# Properties predicted by machine learning for known or invented materials (not first-principles results)

When Cd2O(O2) (P21/c) is calculated with ML-r2SCAN and HSE06, the electronic permittivity is 4.9.
When CaThV2O8 (C2/c) is calculated with ML-HSE06 hybrid DFT, the electronic permittivity is 3.9.
When HgBe4Te2Se2 (P3m1) is calculated with ML-r2SCAN meta-GGA, the electronic permittivity by r2SCAN is 7.3.
When Sr3C3H2 (Cmcm) is calculated with ML-r2SCAN meta-GGA, the electronic permittivity is 5.5.